A fitted model's guesses for real and hypothetical materials (not calculations):

| Formula | Functional | Result |
|---|---|---|
| Si0.71875Ge0.21875Sn0.0625/AlGaAs (Al fraction 0.6875) heterojunction, (001) orientation, at the in-plane lattice constant of Si0.5Ge0.5 | ML-HSE06 + SOC | predicted band gap of Al0.6875Ga0.3125As 1.7 eV |
| In0.125Ga0.875As0.6875P0.3125/In0.4375Ga0.5625As0.8125P0.1875 heterojunction, (001) orientation, at the in-plane lattice constant of GaAs | ML-HSE06 + SOC | predicted band gap of In0.4375Ga0.5625As0.8125P0.1875 1.0 eV |